Machine-learning estimates (not calculations):

tetragonal YTeS (#129) by ML-r²SCAN+rVV10 -> volume-normalised absorption cross-section of a small spherical particle in water over 700–1350 nm 4.40 μm²/μm³